# ML estimates (not simulated directly)

Al4 Si3 (space group P2221), single Al ↔ Si site swap, charge: 0 by ML-r2SCAN -> defect formation energy E_form of a closely spaced antisite pair 0.84 eV
Ca1 La1 Si2 (space group Cmcm), single La ↔ Ca site swap, charge: 0 by ML-r2SCAN -> defect formation energy E_form of a closely spaced antisite pair 0.28 eV